Crystal & Space group & Method & Resistivity scaling figure of merit ρλ for the best axis [×10⁻¹⁶ Ω m²] \\
\hline
Ag$_3$Ga$_2$P$_3$ & P$\bar{4}$ & ML-r2SCAN+rVV10 & 158 \\